Estimates from a network trained on simulations for possibly hypothetical materials (not simulated directly)

When Nb₃₀Al₁₄Cu₂₁ (R3̄m) is calculated with ML-r2SCAN, the elastic constant C13 is 105 GPa.